Machine-learning estimates, not calculations

monoclinic ZrO2 in P21/c, Y on Zr's site next to interstitial Cr by ML-estimated DFT-HSE06 (remark: shallow levels aren't counted) => transition level ε(0/1−) measured down from the CBM 1.05 eV
CuAu-I ordered InGaAs2 in P-4m2, Be on Ga's site next to interstitial Li, an ordered alloy by ML-DFT-HSE06 => pairing energy (neutral defects, positive if bound) 0.96 eV
CaF2 in Fm-3m, #225, Zr substituting for Ca next to the Cl interstitial (Zr_Ca–Cl_i) by surrogate DFT-HSE06 => pairing energy (Zr_Ca^2+ + Cl_i^0 ⇌ (Zr_Ca–Cl_i)^2+, positive if bound) 0.29 eV
rutile O2Sn in P42/mnm, #136, Mg substituting for Sn next to Mo substituting for Sn (MgSn–MoSn) by estimated DFT-HSE06 (remark: shallow levels aren't counted) => transition level ε(2+/1+) measured from the VBM 0.11 eV
4H-CSi, F substituting for C next to Li substituting for C (FC–LiC) by ML-predicted DFT-HSE06 => pairing energy (Fermi energy at mid-gap, positive if bound) 3.37 eV
bixbyite O3Sc2, O-vacancy-assisted migration of O-site C, neutral by ML-predicted DFT-r2SCAN => migration barrier 2.09 eV
α-quartz O2Si in P3221, #154, O vacancy defect next to the N interstitial (Vac_O–N_i) by ML-estimated DFT-HSE06 (remark: shallow levels aren't counted) => transition level ε(1+/0) measured from the VBM 4.25 eV
zinc-blende AsB, Mo interstitial migration, +1 charge state by estimated DFT-r2SCAN => migration barrier 2.49 eV